- interface of InAs0.9375P0.0625 with GaAs0.875Sb0.125 (substrate: InP(001)): ML-HSE06 with spin–orbit coupling (remark: this method failed a lab check) electron barrier from the first layer into the second 0.32 eV
- BiLa2Te [R-3m]: ML-r²SCAN+rVV10 energy of formation -1.60 eV/atom
- InGd3O7 [P63/mcm]: ML-r²SCAN and HSE06 static permittivity 17.1
- SrHfO3 [Pnma], (121) surface, from the bulk band edges: ML-HSE06 ionization energy 7.38 eV
- Mo3Zn2O8 [P63mc]: ML-r²SCAN+U and HSE06 static permittivity 13.1
- CoAl(110)/ZnAl2O4(001): ML-r²SCAN+rVV10 (remark: this method failed a lab check) work of separation 0.99 J/m²
- amorphous B57Ba30Hf13 oxynitride with 43% N: ML-r²SCAN+rVV10 (remark: a learned potential made the glass) Young's modulus 52.8 GPa
- Mo2O5Cl2 (110) surface [Cmc21], from the bulk band edges: ML-r²SCAN ionization energy 8.33 eV
- Ar(110) [Fm-3m]/SrN2O6(100) [Pa-3] heterointerface, coincidence cell 2: ML-r²SCAN+rVV10 with HSE06 band edges valence offset (film less substrate) -1.51 eV
- Ca(001)/Mo2C(111): ML-r²SCAN+rVV10 (remark: this method failed a lab check) work of separation 2.21 J/m²
- Sr2B10O17 [P-1]: ML-HSE06 electronic permittivity 2.52
- interface of In0.6875Al0.3125As0.9375Sb0.0625 with GaAs0.125Sb0.875 (substrate: GaSb(001)): ML-HSE06 with spin–orbit coupling (remark: this method failed a lab check) hole barrier from the first layer into the second -0.55 eV
- Cs3HSe2O8 (010) surface [C2/c]: an ML model of the study of adsorption in HSE06+D4 (starting from r²SCAN's structures) adsorption energy of H by HSE06+D4 0.60 eV
- CaMnO4Se [P1]: ML-r²SCAN+U mean electron mass 2.69 m_e
- CdGe2TeSe2 [Pc]: ML-r²SCANh electronic permittivity 11.3
- Sc3YO6 [P-1], neutral vacancy on the oxygen sublattice (VO), O-rich: ML-r²SCAN defect formation energy 6.76 eV
- RbTiNpS3 [Cmc21]: ML-HSE06 predicted band gap 0.31 eV
- Si33.5Al3.7O43.3N19.5 glass: ML-HSE06 (remark: a learned potential made the glass) predicted gap with tail states 4.83 eV
- Pd2LiAs (110) surface [Fm-3m]: ML-PBEsol surface energy 0.84 J/m2
- Cd3Se2S [Cc], holmium-on-cadmium substitution (HoCd), in the growth limit that most favours this defect: ML-r²SCAN+rVV10 with HSE06 band edges (remark: further charges may be stable) formation energy with Fermi level in mid gap 0.56 eV
- Mo2ScAgO8 [P-3m1]: ML-r²SCANh energy of formation -2.26 eV/atom
- GaP0.9375Sb0.0625/Al0.4375Ga0.5625As0.5P0.5 on Al0.3125Ga0.6875P(001): ML-HSE06 with spin–orbit coupling (remark: this method failed a lab check) electron barrier from the first layer into the second -0.21 eV
- Cd3LaSrTePS3 [R3m]: ML-r²SCAN+rVV10 mean electron mass 0.28 m_e
- Pt-doped Co at 600 K: ML-r²SCAN free energy of segregation to grain boundaries -0.31 eV